Machine-learning estimates, not calculations

ML-HSE06 predicts that Sn on Al's site next to interstitial H in theta-Al2O3 (C2/m) has a binding energy (positive if they attract) (Fermi level at the valence band's top) of -0.55 eV. ML-HSE06 gives a complex of a P-for-Ga substitution and a Cr interstitial (P(Ga)–Crᵢ) in GaN (gallium mononitride) a binding energy (positive if they attract) (Fermi level at the conduction band's bottom) of 1.65 eV. ML-estimated HSE06 gives a complex of a N-for-O substitution and a Sc-for-Hf substitution (N(O)–Sc(Hf)) in HfO₂ (hafnium(IV) oxide) (Pca2₁) a binding energy (positive if they attract) (N_O(-1) + Sc_Hf(-1) → N_O–Sc_Hf(-2)) of -0.37 eV. surrogate HSE06 gives a complex of a Li-for-In substitution and a Si-for-In substitution (Li(In)–Si(In)) in InP (indium monophosphide) a binding energy (positive if they attract) (Fermi level at the valence band's top) of 0.32 eV.